These calculated values have been blurred a little, so none is exact

alpha-aluminium oxide, C_Al–Oᵢ pair by approximate HSE06 (remark: some electrons of C_Al–O_i(-5) may be the host's own; C_Al–O_i(-5) may not be converged) => (5-/3-) transition level above the valence band 7.4 eV
alpha-gallium(III) nitride, Al_Ga–Cd_Ga pair by approximate HSE06 => (-/0) acceptor level below the conduction band 2.45 eV
m-hafnium dioxide, Sn_Hf–Fᵢ pair by approximate HSE06 (remark: Sn_Hf–F_i(+1) can rearrange into a lower defect; Sn_Hf–F_i(+1) is lower with its parts further apart; Sn_Hf–F_i can rearrange into a lower defect) => (0/+) donor level above the valence band 0.35 eV